Estimates for ideal, clean interfaces

| Crystal | Theory | Remark | Work of separation [J/m²] |
|---|---|---|---|
| face-centered cubic Au(110) on top of face-centered cubic Pt(100) | ML-predicted r2SCAN+rVV10 | - | 3.25 |
| cubic ThN(111) on top of rhombohedral Ca₂PI(10-14) | ML-predicted r2SCAN+rVV10 | this method failed a lab check: work of separation | 0.91 |
| Pa-3 PdAs2(110) on I-42d CdSnAs2(110) | ML-predicted r2SCAN+rVV10 | this method failed a lab check: work of separation | 1.22 |
| hexagonal AlN(0001)B on top of cuprite Cu₂O(111) | ML-predicted r2SCAN+rVV10 | - | 2.46 |
| Sc(0001) on a TiSi(001) substrate | ML-predicted r2SCAN+rVV10 | this method has passed no lab check, and failed one on pairs that react | 3.04 |
| Mg(0001) on a SrF₂(111) substrate | ML-predicted r2SCAN+rVV10 | this method failed a lab check: a work of adhesion's change between two substrates | 0.31 |
| tetragonal Mo₅Ge₃(101) on top of tetragonal Ta₂B(211) | ML-predicted r2SCAN+rVV10 | - | 4.47 |
| hcp Er(0001) on top of cubic ZrB₁₂(111) | ML-predicted r2SCAN+rVV10 | - | 4.92 |